Read every value below as a machine-learned estimate of what the stated method would give, not as a calculation or measurement. Some random noise has been added.

The work of separation (relaxed separated slabs minus the joined interface, per unit area, with the impurity on its preferred side) obtained with ML-estimated r2SCAN+rVV10 for the interface between Pb(111) and NaCl(110) (rock salt structure) containing 1.0e15 atoms/cm² of Cr (remark: this method failed a lab check: a work of adhesion's change between two substrates) is 0.4 J/m².
At the ML-estimated r2SCAN+rVV10 level, the work of adhesion (energy per area to part the interface into relaxed surfaces, leaving the impurity where the energy is lower) for a layer of Pd(001) on a substrate of rock salt-type NbN(001) with 0.92 ML of P sandwiched between them (remark: this method has passed no lab check, and failed one on pairs that react) is 1.48 J/m².
For Ni(001) on YF3(111) (β-YF3 structure) with S at 6.7 atoms per nm² where the two meet (remark: not checked against measurements), the ML-estimated r2SCAN relaxed separation energy per unit area is about 0.03 J/m2.
Method: ML-estimated r2SCAN+rVV10; property: relaxed adhesion energy (work per area to split the interface, minimized over which surface keeps the impurity); structure: the Nb(110)-on-N-ended Ta2N(-12-11) (ε-Fe2N structure) interface carrying H at 0.62 monolayer coverage (remark: this method has passed no lab check, and failed one on pairs that react); value: 3.42 J/m².
[ML-estimated r2SCAN+rVV10] The relaxed work of adhesion for the Au(001)/Pd2Si(0001) (Fe2P structure) stack with Cl at an areal density of 9.2 nm^-2 between the layers (remark: this method has passed no lab check, and failed one on pairs that react) is about 0.61 J/m2.
Result for NiAl(110) deposited over 6.3 Cl atoms per square nanometre on fluorite-type ThO2(111) (remark: not checked against measurements), ML-estimated r2SCAN level, work of separation (relaxed separated slabs minus the joined interface, per unit area, with the impurity on its preferred side): about 0.03 J/m2.
